{"compound": "Ho2Re2Ga2C", "space_group": "C2/m, no. 12", "method": "ML-PBEsol", "formation energy per atom [eV per atom]": -0.49}
{"compound": "K2Pb(NO3)2", "space_group": "R-3m, no. 166", "method": "ML-r2SCAN", "CBM effective mass [mₑ]": 2.24}
{"compound": "Ti5Si4", "space_group": "P41212", "system": "(101) surface", "method": "ML-r2SCAN", "r²SCAN adsorption energy of N [eV]": -2.49}
{"compound": "AlGaAs2 (100) (P-4m2) [zincblende (110)] on a SiS2 (010) (Ibam) substrate, fit 2", "method": "ML-r2SCAN+rVV10", "remark": "this method failed a lab check", "W_sep [J/m2]": 0.17}
{"compound": "film of SrAgP (10-12) (P63/mmc) on Ba2ZnN2 (001) (I4/mmm)", "method": "ML-r2SCAN+rVV10 with HSE06 band edges", "barrier height for holes going from the film to the substrate [eV]": 0.93}
{"compound": "CaAg2In2", "space_group": "C2/m, no. 12", "method": "ML-r2SCAN, quasi-harmonic to first order", "r2SCAN-calculated average linear thermal expansivity at room temperature [ppm/°C]": 19.8}
{"compound": "RbAgNiSe2", "space_group": "P21/m, no. 11", "method": "ML-r2SCAN", "r2SCAN electronic dielectric constant": 8.3}
{"compound": "Ca3Si2Ge4N6O6", "space_group": "Pbcn, no. 60", "system": "(110) face, from the bulk band edges", "method": "ML-r2SCAN", "IP [eV]": 5.95}
{"compound": "La24Te9P4Se3O34", "space_group": "P4/mmm, no. 123", "method": "ML-r2SCAN", "remark": "without LO-TO splitting", "maximum zone-center phonon frequency (no LO-TO splitting) [cm⁻¹]": 895}
{"compound": "amorphous Lu0.7Ge0.3O1.65 on 4H-SiC", "method": "ML-r2SCAN with hybrid band edges", "remark": "a learned potential made the glass; this method failed a lab check", "ΔEc (barrier for electrons) [eV]": 0.22}
{"compound": "amorphous W36Zn27Si24Sn13 oxide", "method": "ML-r2SCAN+rVV10", "remark": "a learned potential made the glass", "E [GPa]": 55}
{"compound": "NbNiRh", "space_group": "Amm2, no. 38", "system": "neutral Nb vacancy defect, Nb-rich regime", "method": "ML-r2SCAN", "E_form [eV]": 2.51}
{"compound": "graphite/monolayer PbI2", "method": "ML-r2SCAN+rVV10", "work per unit area to rigidly separate the interface [J/m2]": 0.21}
{"compound": "Cr (110) bonded to Ni2Si (100)", "method": "ML-r2SCAN+rVV10", "remark": "this method failed a lab check", "W_sep [J/m2]": 4.06}
{"compound": "Rb3AuGe4", "space_group": "Pmmn, no. 59", "system": "Sb substituting for Ge, optimal growth conditions for forming the defect", "method": "ML-r2SCAN with HSE06 band edges", "remark": "further charges may be stable", "defect formation energy E^f for a mid-gap Fermi level [eV]": 0.45}
{"compound": "HfZrN2IBr", "space_group": "P2, no. 3", "method": "ML-r2SCAN", "shear modulus μ [GPa]": 18.6}
{"compound": "C10H8Br2N2O2", "space_group": "P-1", "method": "ML-r2SCAN+rVV10", "CBM effective mass [mₑ]": 4.9}
{"compound": "SrSi2", "space_group": "Pnma", "system": "(012) surface, from the bulk band edges", "method": "ML-HSE06", "IP [eV]": 3.84}
{"compound": "TaZn2CuNi2Ag2", "space_group": "Amm2, no. 38", "method": "ML-r2SCAN", "formation energy per atom [eV per atom]": -0.04}
{"compound": "Sc9V6C14", "space_group": "C2/m, no. 12", "method": "ML-r2SCAN", "bulk modulus B [GPa]": 187}
{"compound": "P3121 Se(10-10) on P4/ncc Sr3SiO5(101)", "method": "ML-r2SCAN+rVV10", "remark": "this method failed a lab check", "W_sep [J/m2]": 0.70}
{"compound": "yttrium mononitride", "space_group": "Fm-3m, no. 225", "system": "Y vacancy hopping, ion charge: 3, path: the easiest", "method": "ML-HSE06 on a learned potential's paths", "migration barrier [eV]": 2.99}
{"compound": "Fe6TeO12", "space_group": "R-3, no. 148", "system": "(0001) face", "method": "ML-r2SCAN", "IP [eV]": 6.80}
{"compound": "Na2ZnSn", "space_group": "P63/mmc, no. 194", "method": "ML-r2SCAN", "shear modulus μ [GPa]": 21.5}
{"compound": "bilayer TiSiTe", "method": "ML-r2SCAN+rVV10", "remark": "this method failed a lab check", "work of separation W_sep [J/m2]": 0.459}
{"compound": "Ba2HfOS3", "space_group": "P-1", "method": "ML-r2SCANh", "static k value": 17.8}
{"compound": "Mg2TeSe", "space_group": "P3m1, no. 156", "system": "Li substituting for Mg", "method": "ML-DD-RSH-CAM", "remark": "further charges may be stable", "(0/1-) level relative to the valence band maximum [eV]": 0.69}
{"compound": "KLiRuF6", "space_group": "P312, no. 149", "system": "300 K", "method": "ML-r2SCAN", "isotopically pure lattice thermal conductivity [W/mK]": 1.26}
{"compound": "NiGeO3", "space_group": "Pnma", "method": "ML-r2SCAN", "bulk modulus B [GPa]": 204}
{"compound": "K6RePtClF7", "space_group": "P21, no. 4", "method": "ML-r2SCAN", "formation energy per atom [eV per atom]": -2.43}
{"compound": "C3H3BrN2", "space_group": "P21/c, no. 14", "method": "ML-r2SCAN+rVV10", "valence-band hole effective mass [mₑ]": 5.0}
{"compound": "Ti2Mn3Al3Zn4", "space_group": "P4/mmm", "system": "(211) surface", "method": "ML-r2SCAN", "surface formation energy [J/m2]": 1.62}